According to ML-r²SCAN with HSE06 band edges, Mg2La on top of ZnO(000-1) (remark: this method failed a lab check) has an electron barrier of -0.2 eV. At the ML-r²SCAN with HSE06 band edges level, Pt3Pb on top of Si(110) (remark: this method failed a lab check) shows an electron barrier of 0.6 eV. According to ML-r²SCAN with HSE06 band edges, NiSi2 on top of SiGe(110) (remark: this method failed a lab check) has an electron barrier of 0.7 eV. At the ML-r²SCAN with HSE06 band edges level, Nb on F-terminated diamond(001) (remark: this method failed a lab check) shows an electron barrier of 0.7 eV. At the ML-r²SCAN with HSE06 band edges level, CrB2 on top of CdSe(0001) (remark: this method failed a lab check) shows an electron barrier of -0.3 eV. According to ML-r²SCAN with HSE06 band edges, ZrNi2Si2 on H-terminated diamond(001) (remark: this method failed a lab check) has an electron barrier of 4.9 eV. At the ML-r²SCAN with HSE06 band edges level, Be5Au on top of Cd2SeTe(001) (remark: this method failed a lab check) shows an electron barrier of -0.1 eV. According to ML-r²SCAN with HSE06 band edges, LaPt5 on top of GaN(000-1) (remark: this method failed a lab check) has an electron barrier of 2.1 eV.